Estimated by a model fitted to DFT

With ML-HSE06, we obtain for Se on C's site next to Sr on Si's site in 4H-SiC a binding energy (Fermi level at the conduction band's bottom) of 1.26 eV.

Calculations on As on the Si sublattice adjacent to one Cr atom in an interstitial position in quartz (SiO2) (space group P3221) with ML-HSE06 yield a binding energy associated with As_Si(0) + Cr_i(+1) → As_Si–Cr_i(+1) of 2.4 eV.

Calculations on the first-neighbour pair formed by Y substituting for Hf and one Cr atom in an interstitial position in polar orthorhombic HfO2 with surrogate HSE06 (remark: shallow levels aren't counted) yield a +2/+1 charge-state transition energy above the VBM of 2.3 eV.

Calculations on a carbon interstitial paired with an iron interstitial in wurtzite GaN with estimated HSE06 (remark: shallow levels aren't counted) yield a transition level above valence band (+3/+2) of 0.07 eV.

With ML-r2SCAN, we obtain for the -6 state of Mg substituting Zr and migrating via a Zr vacancy in ZrO2 (space group P42/nmc) (tetragonal) a long-range migration barrier of 2.6 eV.

Calculations on a complex of an As_C substitution and interstitial Cl in C (space group Fd-3m) with estimated HSE06 yield a binding energy (positive if they attract) (between neutral defects) of 2.28 eV.

With ML-r2SCAN, we obtain for vacancy-assisted Bi on Co sites (with V_Co) in CoSi2 (fluorite-type) a migration barrier of 3.12 eV.

Calculations on the first-neighbour pair formed by the Sb-on-In substitution and a single Sn atom replacing In in bixbyite In2O3 (space group Ia-3) with estimated HSE06 yield a pair binding energy for a Fermi level at the conduction band's bottom of -0.7 eV.

Calculations on the Sn_Al-V_N pair in wurtzite AlN with ML-estimated HSE06 yield a E_B (neutral) of 3.15 eV.

Calculations on W substituting for Zn with the Ti-on-In substitution as its nearest neighbour in InGaZnO4 (space group P2/m) (an ordered alloy) with ML-estimated HSE06 (remark: shallow levels aren't counted) yield a ε(+2/+1) − E_V of 2.98 eV.

Calculations on interstitial Fe diffusion in HfSiO4 (space group I41/amd) (zircon-type, charge +2) with ML-predicted r2SCAN yield a migration barrier of 0.55 eV.

With ML-predicted HSE06, we obtain for C on O's site next to Te on O's site in argutite (GeO2) a binding energy (positive if they attract) (C_O(+2) + Te_O(0) → C_O–Te_O(+2)) of 2.1 eV.

Calculations on the Sc_Al-Ta_Al complex in rhombohedral LaAlO3 with surrogate HSE06 (remark: shallow levels aren't counted) yield a transition level for +1/0 relative to the VBM of 4.82 eV.

Calculations on As on Si's site next to interstitial Cr in c-Si with ML-HSE06 yield a Fermi-level-dependent binding energy at the valence band's top of -0.41 eV.

With ML-estimated HSE06, we obtain for a complex of Lu in place of one Al atom and a Cr_i interstitial in θ-Al2O3 (remark: shallow levels aren't counted) a CBM-referenced depth of ε(+1/0) of 1.87 eV.

With ML-HSE06, we obtain for a complex of the Al-on-Zr substitution and Ta on the Zr sublattice at nearest-neighbour separation in HfZrO4 (space group Pc) (an ordered alloy) a binding energy of the complex formed via Al_Zr(-1) + Ta_Zr(-1) → Al_Zr–Ta_Zr(-2) of -0.04 eV.